Surrogate-model predictions for materials that may not exist

With an ML model of the study of a defect (r2SCAN, against HSE06's band edges), we obtain for Hf on Nb's site in BiNbO4 (space group Pnna) (remark: further charges may be stable) a defect formation enthalpy at mid-gap EF under the growth conditions most favourable to the defect of -0.44 eV.

Calculations on melt-quenched amorphous Fe–Ta–B (51 at.% Fe, 18 at.% Ta and 31 at.% B) with ML-r2SCAN (remark: a learned potential made the glass; the modulus is about 15% above a fully relaxed glass's) yield an E-modulus of 206 GPa.

Calculations on In0.25Al0.75As0.75Sb0.25/In0.25Al0.5625Ga0.1875As0.4375Sb0.5625 on InP(001) with ML-HSE06 + spin-orbit coupling (remark: this method failed a lab check) yield a valence band discontinuity ΔEv (positive if higher in the first layer) of -0.40 eV.

Calculations on the (100) face of tetragonal YCo2Zn9 (space group I4_1/amd) with ML-r2SCAN yield a surface formation energy of 1.36 J m⁻².

Calculations on tetragonal iridium oxide (100) deposited on rhombohedral La4Ti3O12(10-14) with ML-r2SCAN+rVV10 with HSE06 band edges (remark: this method failed a lab check) yield a ΦBn of 2.09 eV.

Calculations on an orthorhombic Ba2ZnAs2(110)/cubic gallium arsenide (111)A heterostructure, lattice match 2 with ML-r2SCAN+rVV10 with HSE06 band edges yield a valence band discontinuity ΔEv (positive if higher in the film) of 0.23 eV.

Calculations on a cubic calcium oxide (100)/rhombohedral Ba3P2O8(0001) heterostructure with ML-r2SCAN+rVV10 with HSE06 band edges yield a valence band discontinuity ΔEv (positive if higher in the film) of 1.31 eV.

Calculations on tetragonal Y6AuMg (space group I4/mmm) with ML-r2SCAN yield a shear modulus G of 27.1 GPa.

Calculations on tetragonal Mg2ZrO4 (space group P4_122) with ML-r2SCAN+U yield an estimated Eg of 5.17 eV.

Calculations on hexagonal LaInO3 (lanthanum indate) (space group P6_3cm) with ML-HSE06 with spin-orbit coupling where it matters, over all directions yield an electron effective mass m* of 0.42 m₀.

Calculations on cubic nickel disilicide (111) deposited on tetragonal InGaSb2(100) [zincblende (110)] with ML-r2SCAN+rVV10 with HSE06 band edges (remark: this method failed a lab check) yield a ΦBn of -0.05 eV.

Calculations on tetragonal LiZn2GaO4 (space group I-42m) with ML-r2SCAN yield a hole effective mass of 1.79 m₀.

Calculations on orthorhombic ZnMoO4 (zinc molybdate) (space group Pbcn) with ML-r2SCAN yield a Tr(κL)/3 of the isotopically pure material at room temperature (BTE, r2SCAN functional) of 2.68 W m-1 K-1.

Calculations on the point defect Al_Cd in orthorhombic Na10Cd5Si3Pb2Se20 (space group Pmn2_1) with ML-HSE06 (remark: further charges may be stable) yield a (0/+) thermodynamic transition level above the valence band edge of 1.44 eV.

With ML-r2SCAN+rVV10, we obtain for P4N4Cl8 (space group P42/n) a hole effective mass of 7.1 m₀.

With ML-r2SCAN+D3, we obtain for glassy Ga–Se (34 at.% Ga and 66 at.% Se) (remark: a learned potential made the glass) a formation energy of -0.49 eV per atom.